{"formula": "ZrN on ZnS(110)", "xc": "ML-DFT (r2SCAN)", "interface energy [J/m²]": 0.98}
{"formula": "Ge(100) contacted by NbAl3", "xc": "ML-DFT (r2SCAN)", "interface energy [J/m²]": 1.28}
{"formula": "ErAu on ZnO(0001)", "xc": "ML-DFT (r2SCAN)", "interface energy [J/m²]": -4.26}
{"formula": "PdAs2 on ZnO(000-1)", "xc": "ML-DFT (r2SCAN)", "interface energy [J/m²]": 1.46}
{"formula": "ZnO(0001) contacted by MgGa2", "xc": "ML-DFT (r2SCAN)", "interface energy [J/m²]": -2.65}
{"formula": "β-Ga2O3(100) contacted by NbO", "xc": "ML-DFT (r2SCAN)", "interface energy [J/m²]": -2.44}
{"formula": "AlGaN2(000-1) contacted by VN", "xc": "ML-DFT (r2SCAN)", "interface energy [J/m²]": 1.10}
{"formula": "Ni2P on InAlAs2(001)", "xc": "ML-DFT (r2SCAN)", "interface energy [J/m²]": 0.92}
{"formula": "GaN(000-1) contacted by Gd3Si5", "xc": "ML-DFT (r2SCAN)", "interface energy [J/m²]": 0.36}
{"formula": "Si(100) contacted by ZrB2", "xc": "ML-DFT (r2SCAN)", "interface energy [J/m²]": 2.03}
{"formula": "3C-SiC(100) contacted by TiPt8", "xc": "ML-DFT (r2SCAN)", "interface energy [J/m²]": 0.35}
{"formula": "InP(110) contacted by MgCu2", "xc": "ML-DFT (r2SCAN)", "interface energy [J/m²]": 0.42}